Machine-learning estimates for real and hypothetical materials (not calculations)

crystal, symmetry, case, theory, defect formation enthalpy ΔHf [eV]
Ra₂HoO₄, "Pbam, No. 55", "neutral Ra vacancy, radium chemical potential at its upper limit", ML-DFT-r2SCAN, 6.9
RaMn₃O₆, "C2/m, No. 12", "neutral O vacancy, oxygen chemical potential at its upper limit", ML-DFT-r2SCAN, 3.0
Zr₃TiO₈, "P2₁, No. 4", "neutral O vacancy, oxygen chemical potential at its upper limit", ML-r2SCAN+rVV10, 6.0
La₂ScP₂O, "C2/m, No. 12", "neutral O vacancy, oxygen chemical potential at its upper limit", ML-DFT-r2SCAN, 6.6
UFe2Cu6, Immm, "neutral U vacancy, U-rich", ML-DFT-r2SCAN, 2.5
HfAl₃, "Pm3̄m, No. 221", "neutral Hf vacancy, hafnium chemical potential at its upper limit", ML-DFT-r2SCAN, 1.1
Pd₂Pt₆Al, "P4₂/mnm, No. 136", "neutral Al vacancy, aluminum chemical potential at its upper limit", ML-DFT-r2SCAN, 3.8
PdCuGe, "C2/m, No. 12", "neutral Cu vacancy, copper chemical potential at its upper limit", ML-DFT-r2SCAN, 0.4